Machine-learning estimates, not calculations

P4/mmm CoPt(001) on I4/mmm In(001) by surrogate r2SCAN+rVV10 -> work of separation 2.8 J/m²
fcc Au(110) deposited on D88 Ti5Si3(10-10) by surrogate r2SCAN+rVV10 -> work of separation 3.7 J/m²
rhombohedral LaAlO3(01-12) deposited on perovskite NdScO3(100) by surrogate r2SCAN+rVV10 -> work of separation 1.63 J/m²
Pm-3m ErMg(100) on R-3c Ti2O3(0001) by surrogate r2SCAN+rVV10 -> work of separation 2.81 J/m²
tetragonal TaO2(100) deposited on cubic TiW(110) [bcc (110)] by surrogate r2SCAN+rVV10 -> work of separation 2.81 J/m²
cubic NiMnSb(110) deposited on cubic CoSi2(110) by surrogate r2SCAN+rVV10 -> work of separation 2.8 J/m²
I4/m Ta4N5(001) on P4/mcc NbTe4(100) by surrogate r2SCAN+rVV10 -> work of separation 1.25 J/m²
half-Heusler TmNiSb(110) deposited on cubic La2Hf2O7(110) by surrogate r2SCAN+rVV10 -> work of separation 1.02 J/m²